Values estimated by a neural network for materials that may not exist (not calculations):

Y2Cr4BCl12 in P21/m
functional: ML-r2SCAN+rVV10
estimated VBM–CBM gap: 0.24 eV

YPd in P4/nmm
functional: ML-DFT-r2SCAN
remark: without LO-TO splitting
maximum zone-center phonon frequency (no LO-TO splitting): 157 cm-1

potassium hexachlorotantalate(V) (KTaCl6) in P-31m
functional: ML-DFT-HSE06
estimated VBM–CBM gap: 3.92 eV

Pt(111) on YTaO4(010) (M′-fergusonite structure)
functional: ML-r2SCAN+rVV10 with HSE06 band edges
electron barrier height: 1.93 eV

ZnAsSe in P2_1/c, (010) slab, from the bulk band edges
functional: ML-DFT-r2SCAN
valence band maximum below the vacuum level: 5.20 eV

Sr9Ag11 in I4/m, (100) slab
functional: ML-DFT-r2SCAN
work function Φ: 2.71 eV

YRh(BO3)2 in P2_1/c, V_O⁰, O-rich limit
functional: ML-DFT-r2SCAN
formation enthalpy: 4.56 eV

largely disordered Pt3Mo/a-ZrO2
functional: ML-DFT-r2SCAN
remark: a learned potential made the glass
unrelaxed W_sep: 2.50 J/m2

F-43m AlAs(110) on I-42d ZnCN2(110)
functional: ML-r2SCAN+rVV10 with HSE06 band edges
band offset VBM(film) − VBM(substrate): 1.81 eV

Nb3Sn(100) (Pm-3n)/SrS(100) (Fm-3m)
functional: ML-r2SCAN+rVV10
remark: this method failed a lab check
work of separation per unit area: 1.17 J/m2

FeRh(100) (Pm-3m)/CaMg2Sb2(0001) (P-3m1)
functional: ML-r2SCAN+rVV10
remark: this method failed a lab check
work of separation per unit area: 2.36 J/m2

Ir2Ga3 in P4/nmm
functional: ML-DFT-r2SCAN
modulus of elasticity in shear: 67 GPa

Ga4P3As in I-42m, Si on Ga's site
functional: ML-r2SCAN+rVV10 with HSE06 band edges
remark: further charges may be stable
(+1/0) thermodynamic transition level above the valence band edge: 1.99 eV

V6NiPd in Pm-3
functional: ML-DFT-r2SCAN
modulus of elasticity in shear: 96 GPa

non-crystalline 82La2O3·18Al2O3
functional: ML-DFT-r2SCAN
remark: a learned potential made the glass
ΔE_f: -3.39 eV/atom

NbSe3Br in P-1
functional: ML-r2SCAN+rVV10
electron effective mass: 1.14 mₑ